According to ML-r²SCAN with HSE06 band edges, a Se interstitial in NbIn3Sb4Se5S7 (P1) (remark: further charges may be stable) has a trap level E_t − E_v (0/−1) of 1.0 eV.
According to ML-r²SCAN with HSE06 band edges, the H interstitial in strontium trisulfide (P-42_1m) (remark: further charges may be stable) has a trap level E_t − E_v (0/−1) of 1.2 eV.
According to ML-hybrid DFT (HSE06), Ga-site Mg in silver gallium germanium sulfide (I-4) (remark: further charges may be stable) has a trap level E_t − E_v (0/−1) of 0.3 eV.
At the ML-r²SCAN with HSE06 band edges level, S-site Ba in NiSiS (P2_13) (remark: further charges may be stable) shows a trap level E_t − E_v (0/−1) of 0.6 eV.
At the ML-r²SCAN with HSE06 band edges level, Se-site Sb in ullmannite-type BiIrSe (remark: further charges may be stable) shows a trap level E_t − E_v (0/−1) of 0.0 eV.
According to ML-r²SCAN+rVV10 with HSE06 band edges, Se-site N in ZnIn2Se2S2 (P1) (remark: further charges may be stable) has a trap level E_t − E_v (0/−1) of 1.2 eV.
At the ML-hybrid DFT (HSE06) level, Bi on Se's site in LiInSe2 (Pna21) (remark: further charges may be stable) shows a trap level E_t − E_v (0/−1) of 1.6 eV.
According to ML-r²SCAN with HSE06 band edges, Tm-site Ti in Tm3B5O12 (Pmna) (remark: further charges may be stable; 4f levels left out) has a trap level E_t − E_v (0/−1) of 5.7 eV.
According to ML-hybrid DFT (HSE06), Ca-site Li in BeCa5Te6 (C2/m) (remark: further charges may be stable) has a trap level E_t − E_v (0/−1) of 0.1 eV.
At the ML-r²SCAN with HSE06 band edges level, O-site F in neodymium oxide chloride (P4/nmm) (remark: further charges may be stable; 4f levels left out) shows a trap level E_t − E_v (0/−1) of 6.0 eV.
According to ML-r²SCAN+rVV10 with HSE06 band edges, S vacancy in La2SeS2 (Pnma) (remark: further charges may be stable) has a trap level E_t − E_v (0/−1) of 1.9 eV.
According to ML-hybrid DFT (HSE06), O-site F in SrCuSbOSe2 (P2_1/m) (remark: further charges may be stable) has a trap level E_t − E_v (0/−1) of 1.4 eV.
At the ML-r²SCAN+rVV10 with HSE06 band edges level, S-site N in ordered W0.5Mo0.5S2 (Amm2) (remark: further charges may be stable) shows a trap level E_t − E_v (0/−1) of 0.1 eV.
At the ML-DD-RSH-CAM level, Mg-site Li in MgZn2S3 (Imm2) (remark: further charges may be stable) shows a trap level E_t − E_v (0/−1) of 0.9 eV.
At the ML-DD-RSH-CAM level, F vacancy in C32H28F6N8O4Zn (P-1) (remark: further charges may be stable) shows a trap level E_t − E_v (0/−1) of 5.1 eV.
According to ML-r²SCAN+rVV10 with HSE06 band edges, Se-site As in Cd4SeO3 (Pmn2_1) (remark: further charges may be stable) has a trap level E_t − E_v (0/−1) of 0.9 eV.
At the ML-hybrid DFT (HSE06) level, Sc-site Fe in scandium sesquiselenide (Cc) (remark: further charges may be stable) shows a trap level E_t − E_v (0/−1) of 0.5 eV.
According to ML-r²SCAN+rVV10 with HSE06 band edges, S-site N in gallium monosulfide (P6_3/mmc) (remark: further charges may be stable) has a trap level E_t − E_v (0/−1) of 0.6 eV.
According to ML-hybrid DFT (HSE06), P on S's site in HgCd2Te2S (Cmc21) (remark: further charges may be stable) has a trap level E_t − E_v (0/−1) of 0.2 eV.
According to ML-hybrid DFT (HSE06), Sb on Sn's site in ZnIn2SnP4 (I-42m) (remark: further charges may be stable) has a trap level E_t − E_v (0/−1) of 1.6 eV.
At the ML-hybrid DFT (HSE06) level, a Ba monovacancy in K2Ba8As3Br15 (P-1) (remark: further charges may be stable) shows a trap level E_t − E_v (0/−1) of 0.6 eV.
According to ML-r²SCAN+rVV10 with HSE06 band edges, F-site O in barium hexafluoroantimonate (P-1) (remark: further charges may be stable) has a trap level E_t − E_v (0/−1) of 4.3 eV.
According to ML-hybrid DFT (HSE06), Sb on S's site in Ba2SeS (R-3m) (remark: further charges may be stable) has a trap level E_t − E_v (0/−1) of 1.5 eV.
At the ML-hybrid DFT (HSE06) level, Gd on Hf's site in HfOS (P213) (remark: further charges may be stable; 4f levels left out) shows a trap level E_t − E_v (0/−1) of 0.2 eV.